Ti₂RuGe₂ (space group P4/mbm, no. 127) by ML-r²SCAN => elastic constant (C33) 246 GPa
La₂Cu₃Be₅ (space group P4̄m2, no. 115) by ML-r²SCAN => elastic constant (C33) 107 GPa
Hf₃TiAu₁₂ (space group P4/mmm, no. 123) by ML-r²SCAN => elastic constant (C33) 202 GPa
Y6SbO2Te3 (space group C2/m) by ML-r2SCAN+rVV10 => elastic constant (C33) 126 GPa
PtAl4 (space group C2/m) by ML-r²SCAN => elastic constant (C33) 192 GPa
Ba₃Se₂S (space group R3m, no. 160) by ML-r²SCAN => elastic constant (C33) 63 GPa
Zr₂Si₃Co (space group R3̄m, no. 166) by ML-r²SCAN => elastic constant (C33) 304 GPa
RbNpVO6 (space group C2) by ML-r2SCAN+U => elastic constant (C33) 42 GPa
Ag3TaO(PO4)2 (space group P21/c) by ML-r2SCAN+U => elastic constant (C33) 107 GPa
Ba₃Sr₃In₂Ag₂Sn₄ (space group P6̄m2, no. 187) by ML-r²SCAN => elastic constant (C33) 49 GPa
ZnIn₂SiN₄ (space group Pna2₁, no. 33) by ML-r²SCAN => elastic constant (C33) 285 GPa
Mo₂AlSi₃ (space group Amm2, no. 38) by ML-r²SCAN => elastic constant (C33) 440 GPa